# A fitted model's guesses for known or invented materials (not calculations)

With ML-r2SCAN+rVV10, we obtain for the (110) surface of CsTaB2O6 [Pmn21] an ionization potential of 5.83 eV.

Calculations on 1L Bi2Te3 supported on RuO2(110) with ML-r2SCAN+rVV10 with HSE06 band edges (remark: this method failed a lab check) yield an n-type SBH of -0.15 eV.

With ML-r²SCAN, we obtain for Fe on AlGaAs2(001) an interfacial energy per unit area (γ_int) of 3.56 J m⁻².

Calculations on substitutional lanthanum on the barium site in YBa3AsO7 [I4mm] with ML-HSE06 (remark: further charges may be stable) yield a (+/0) defect level above the top of the valence band of 3.71 eV.

With ML-r2SCAN+rVV10, we obtain for TiAl(101) on N-ended Ta2N(−12−11) (remark: this method failed a lab check) a W_sep of 3.67 J m⁻².

Calculations on amorphous Al49B39Si12 oxynitride with 10% N with ML-r2SCAN+rVV10 (remark: a learned potential made the glass) yield a modulus of elasticity in tension of 100 GPa.

With ML-r²SCAN, we obtain for a La6YBMo12Pd12(2-1-12) slab [P312] a workfunction of 3.49 eV.

With ML-r2SCAN+rVV10, we obtain for a neutral selenium vacancy in SnMnCs2Se4 [Fddd] (Se-rich) a formation energy of 1.85 eV.